Formula	Symmetry	Functional	Result
Ca₂V₃AsO₈	#9	ML-r²SCAN+rVV10	estimated band gap volume deformation potential 0.92 eV
Pm-3m BaSnO3(100) on Fd-3m CoAl2O4(100)	-	ML-r²SCAN+rVV10 with HSE06 band edges	electron barrier from CoAl₂O₄ into BaSnO₃ -2.94 eV
TiSiRh	#63	ML-r2SCAN	imaginary part of the interband dielectric function at 2 eV 23.6
LiTi(CN₂)₂	#60	ML-r2SCAN	mean imaginary part of the interband dielectric function from 800 to 2500 nm 3.3